{"formula": "triclinic ordered NaLiHf0.5Zr0.5Ge2O7", "sg": "P-1", "case": "Hf on the Ge site, at the allowed chemical potentials that minimize its formation energy", "xc": "ML-r²SCAN with HSE06 band edges", "remark": "further charges may be stable", "formation energy (charge +2, Fermi level at VBM) [eV]": -0.67}
{"formula": "monoclinic In4TiO8", "sg": "C2/m", "case": "interstitial O, at the allowed chemical potentials that minimize its formation energy", "xc": "ML-r²SCAN with HSE06 band edges", "remark": "further charges may be stable", "formation energy (charge +2, Fermi level at VBM) [eV]": 0.45}
{"formula": "cubic barium selenide (BaSe)", "sg": "Fm-3m", "case": "Ba vacancy, at the allowed chemical potentials that minimize its formation energy", "xc": "ML-r²SCAN+rVV10 with HSE06 band edges", "remark": "further charges may be stable", "formation energy (charge +2, Fermi level at VBM) [eV]": 1.89}
{"formula": "In3AlN4", "sg": "Pm", "case": "N on Al's site, in the growth that favours it most", "xc": "ML-r²SCAN with HSE06 band edges", "remark": "further charges may be stable", "formation energy (charge +2, Fermi level at VBM) [eV]": 4.23}
{"formula": "V2O5", "sg": "Pmmn", "case": "N on O's site, in the growth that favours it most", "xc": "ML-r²SCAN+rVV10 with HSE06 band edges", "remark": "further charges may be stable", "formation energy (charge +2, Fermi level at VBM) [eV]": 0.15}
{"formula": "monoclinic Na2PbPuS4", "sg": "P2/m", "case": "S vacancy, at the allowed chemical potentials that minimize its formation energy", "xc": "ML-r²SCAN with HSE06 band edges", "remark": "further charges may be stable", "formation energy (charge +2, Fermi level at VBM) [eV]": -0.01}
{"formula": "triclinic ordered Hf0.75Zr0.25O2", "sg": "P1", "case": "O-site N, at the allowed chemical potentials that minimize its formation energy", "xc": "ML-r²SCAN with HSE06 band edges", "remark": "further charges may be stable", "formation energy (charge +2, Fermi level at VBM) [eV]": -1.06}
{"formula": "monoclinic Al2Ge2O7", "sg": "C2/c", "case": "Al-site Ho, at the allowed chemical potentials that minimize its formation energy", "xc": "ML-r²SCAN with HSE06 band edges", "remark": "further charges may be stable", "formation energy (charge +2, Fermi level at VBM) [eV]": 0.39}
{"formula": "Mg3Ga14O24", "sg": "Cm", "case": "interstitial Mg, in the growth that favours it most", "xc": "ML-r²SCAN with HSE06 band edges", "remark": "further charges may be stable", "formation energy (charge +2, Fermi level at VBM) [eV]": -4.37}
{"formula": "rhombohedral Sr2Zr7O16", "sg": "R-3", "case": "Zr-site Cr, at the allowed chemical potentials that minimize its formation energy", "xc": "ML-r²SCAN with HSE06 band edges", "remark": "further charges may be stable", "formation energy (charge +2, Fermi level at VBM) [eV]": -1.65}
{"formula": "orthorhombic B4CO4", "sg": "Cmc21", "case": "interstitial C, at the allowed chemical potentials that minimize its formation energy", "xc": "ML-r²SCAN with HSE06 band edges", "remark": "further charges may be stable", "formation energy (charge +2, Fermi level at VBM) [eV]": 2.29}
{"formula": "orthorhombic ScGaS3", "sg": "Cmc21", "case": "Ga vacancy, at the allowed chemical potentials that minimize its formation energy", "xc": "ML-r²SCAN+rVV10 with HSE06 band edges", "remark": "further charges may be stable", "formation energy (charge +2, Fermi level at VBM) [eV]": 1.03}
{"formula": "tetragonal SrAg2S2", "sg": "I41/amd", "case": "S vacancy, at the allowed chemical potentials that minimize its formation energy", "xc": "ML-r²SCAN+rVV10 with HSE06 band edges", "remark": "further charges may be stable", "formation energy (charge +2, Fermi level at VBM) [eV]": 0.72}
{"formula": "orthorhombic Sr2Rh2S5", "sg": "Amm2", "case": "S vacancy, at the allowed chemical potentials that minimize its formation energy", "xc": "ML-r²SCAN with HSE06 band edges", "remark": "further charges may be stable", "formation energy (charge +2, Fermi level at VBM) [eV]": 0.61}
{"formula": "tetragonal FrLiCdTe2", "sg": "I-4m2", "case": "interstitial Fr, at the allowed chemical potentials that minimize its formation energy", "xc": "ML-r²SCAN+rVV10 with HSE06 band edges", "remark": "further charges may be stable", "formation energy (charge +2, Fermi level at VBM) [eV]": 0.08}
{"formula": "hexagonal Ba3MgSb2O9", "sg": "P63/mmc", "case": "Mg-site Fe, at the allowed chemical potentials that minimize its formation energy", "xc": "ML-r²SCAN with HSE06 band edges", "remark": "further charges may be stable", "formation energy (charge +2, Fermi level at VBM) [eV]": -3.00}